Surrogate-model predictions

## bulk hexagonal BN, Se on N's site next to Ti on B's site
estimated HSE06 results
remark: shallow levels aren't counted
ε(0/-1) above the valence band maximum: 5.44 eV

## hexagonal La2O3 (P-3m1), first-neighbour pair formed by a single Cl atom replacing O and the N_i defect
ML-HSE06 results
remark: shallow levels aren't counted
E(+5/+4) − E_VBM: 0.39 eV

## cubic GaP, Nb on Ga's site next to interstitial H
ML-HSE06 results
remark: shallow levels aren't counted
thermodynamic 0/-1 level above the valence band: 1.63 eV

## beta-Ga2O3, Ag_Ga-Ca_Ga pair
surrogate HSE06 results
remark: shallow levels aren't counted
thermodynamic charge transition level (-1/-2) from the valence band: 1.98 eV

## bixbyite In2O3, one Mn atom in an interstitial position immediately neighbouring the Li interstitial
ML-estimated HSE06 results
remark: shallow levels aren't counted
ε(+2/+1) above the valence band maximum: 2.2 eV

## 2H-AlN, Li_Al-Ni_Al complex
ML-estimated HSE06 results
remark: shallow levels aren't counted
energy of the -1/-2 transition above the valence band top: 1.82 eV

## 4H-SiC, nearest-neighbor pair of a V_C vacancy and a Cl atom occupying a Si site
surrogate HSE06 results
remark: shallow levels aren't counted
transition level above valence band (+2/+1): 0.91 eV

## C (Fd-3m), one Co atom in an interstitial position paired with substitutional Ge on the C site at nearest-neighbour distance
ML-predicted HSE06 results
remark: shallow levels aren't counted
ε(0/-1) referenced to the valence band edge: 4.41 eV

## zinc-blende BAs, nearest-neighbor pair of a S_As substitution and Li in place of one B atom
ML-predicted HSE06 results
remark: shallow levels aren't counted
transition level above valence band (0/-1): 0.43 eV

## rhombohedral LaAlO3 (R-3c), Na on the La sublattice adjacent to Na occupying one La site
ML-estimated HSE06 results
remark: shallow levels aren't counted
E(-3/-4) − E_VBM: 1.07 eV

## hafnon, HfSiO4, Hf monovacancy and one La atom in place of a host Si atom on neighbouring sites
surrogate HSE06 results
remark: shallow levels aren't counted
position of the -3/-4 level above the VBM: 3.12 eV

## baddeleyite-type HfO2, Zr atom occupying a Hf site beside an Ag_Hf substitution
surrogate HSE06 results
remark: shallow levels aren't counted
transition level for +1/0 relative to the VBM: 0.46 eV